## SnRuF6 in P21/c
ML-r2SCAN+U results
bulk over shear modulus: 1.74

## H16I4N2NiO2Pt4 in #14
ML-r2SCAN shifted to the HSE06 gap with spin–orbit coupling results
efficiency of an ideal solar cell 0.5 μm thick by direct absorption: 18.2 %

## AlGdTe3 in #40
ML-r2SCAN+rVV10 and r2SCAN results
electron Frohlich coupling: 1.42

## AgGaSe2 (101) (I-42d) covered by NaBr (100) (Fm-3m), lattice match 2
ML-r2SCAN+rVV10 with HSE06 band edges results
conduction offset (film less substrate): 2.26 eV